Estimated by a model fitted to DFT

crystal  case  theory  binding energy (Pd(Si)^-1 + Se(Si)^+2 -> (Pd(Si)-Se(Si))^+1, energy cost of separating the pair) [eV]
4H-silicon carbide  defect pair of a substitutional Pd impurity at the Si site and a substitutional Se impurity at the Si site (PdSi–SeSi)  ML-HSE  1.03